Output of a DFT surrogate for possibly hypothetical materials (not calculations):

With ML-r2SCAN+rVV10 with HSE06 band edges, we obtain for a film of orthorhombic BaAu2P4(001) on hexagonal zinc oxide (10-10) a valence band offset (BaAu2P4 relative to ZnO) of 2.20 eV.
With ML-r2SCAN+rVV10 with HSE06 band edges, we obtain for a film of cubic scandium nitride (100) on PbFCl-type barium hydride bromide (001) a valence band offset (ScN relative to BaHBr) of 2.37 eV.
With ML-r2SCAN+rVV10 with HSE06 band edges, we obtain for a film of hexagonal molybdenum disulfide (0001) on rhombohedral NaScO2(10-14) a valence band offset (MoS2 relative to NaScO2) of 0.47 eV.
Calculations on R-3c Fe2O3(10-11) on P42/nmc HgI2(001) with ML-r2SCAN+rVV10 with HSE06 band edges yield a valence band offset (Fe2O3 relative to HgI2) of -0.67 eV.
With ML-r2SCAN+rVV10 with HSE06 band edges, we obtain for a film of orthorhombic iron diphosphide (101) on trigonal tellurium(10-10) a valence band offset (FeP2 relative to Te) of -0.79 eV.
Calculations on a film of cubic calcium oxide (100) on tetragonal copper cadmium germanium selenide (001) with ML-r2SCAN+rVV10 with HSE06 band edges yield a valence band offset (CaO relative to Cu2CdGeSe4) of -1.50 eV.
Calculations on R-3m MgCN2(01-12) on P-31m CdAs2O6(10-12) with ML-r2SCAN+rVV10 with HSE06 band edges yield a valence band offset (MgCN2 relative to CdAs2O6) of 1.92 eV.
Calculations on a film of half-Heusler niobium iron antimonide (110) on cubic boron arsenide (110) with ML-r2SCAN+rVV10 with HSE06 band edges yield a valence band offset (NbFeSb relative to BAs) of -0.27 eV.
Calculations on a film of hexagonal aluminum nitride (11-20) on loellingite iron diarsenide (010) with ML-r2SCAN+rVV10 with HSE06 band edges yield a valence band offset (AlN relative to FeAs2) of -1.81 eV.
Calculations on a film of cubic lithium chloride (100) on tetragonal tribarium silicate (112), fit 2 with ML-r2SCAN+rVV10 with HSE06 band edges yield a valence band offset (LiCl relative to Ba3SiO5) of -3.10 eV.
Calculations on a film of tetragonal thulium oxyiodide (001) on antifluorite magnesium silicide (111) with ML-r2SCAN+rVV10 with HSE06 band edges (remark: 4f levels left out) yield a valence band offset (TmOI relative to Mg2Si) of -3.43 eV.
Calculations on a film of orthorhombic indium phosphate (011) on monoclinic bismuth phosphate (010) with ML-r2SCAN+rVV10 with HSE06 band edges yield a valence band offset (InPO4 relative to BiPO4) of -0.33 eV.